Please note that all values here are machine-learned estimates of the indicated method's results, not actual calculations or measurements. Some random noise has been added.

System: interstitial carbon next to a tantalum-on-germanium substitution in quartz-type GeO2; functional: estimated HSE06 hybrid DFT; E_bind (energy released on pairing) for neutral defects: about 3.03 eV.
For a pair made of Ca on a lattice site and Cu on a lattice site in Si, the estimated HSE06 hybrid DFT pair binding energy (positive = bound) for neutral defects is 2.2 eV.
Here the interfacial dopant segregation energy for an extra Co atom between lattice sites at the boundary between Si (001) and a film of W (remark: an idealized interface) is given by estimated r2SCAN meta-GGA as about -2.00 eV.
The short answer is that the estimated HSE06 hybrid DFT pairing energy for neutral defects (positive if bound) for P on the Al site adjacent to vanadium on the Al site in θ-Al2O3 (C2/m) is 1.21 eV.
For a defect pair of a gallium monovacancy and an yttrium substitutional on gallium in alpha-GaN, the binding energy (positive if they attract) (between neutral defects) at the estimated HSE06 hybrid DFT level of theory is 0.30 eV.
In estimated r2SCAN meta-GGA, the segregation energy (energy change on moving the dopant from inside the semiconductor to its most stable interface site) associated with an interface between V3Pt and Si (111) containing an interstitial Ru atom (remark: an idealized interface) is -2.4 eV.
The estimated HSE06 hybrid DFT number for the interstitial-to-cluster binding energy of the complex formed when interstitial O joins the vacancy-centred Sb4V cluster in α-germanium (remark: all defects neutral) is 0.5 eV.
For the In-Na pair (InGe–NaGe) in Ge (germanium), the binding energy (positive if they attract) (between neutral defects) expected from estimated HSE06 hybrid DFT is 0.5 eV.
According to estimated r2SCAN meta-GGA, the best-site segregation energy for Bi occupying one Si site at an interface site in the ZrC/SiGe (001) stack (remark: an idealized interface) equals -2.1 eV.
For substitutional Bi on the Si site located at the Si (001)/ZrGe2 (C49) boundary (remark: an idealized interface), the estimated r2SCAN meta-GGA minimum segregation energy (interface minus semiconductor interior, at the most favourable site) is about -1.17 eV.
The predicted binding energy (positive if they attract) (between neutral defects) for a defect pair of a S atom occupying a Se lattice site and a Ru interstitial (S_Se–Ruᵢ) in 2H-tungsten diselenide, using estimated HSE06 hybrid DFT, is 0.5 eV.
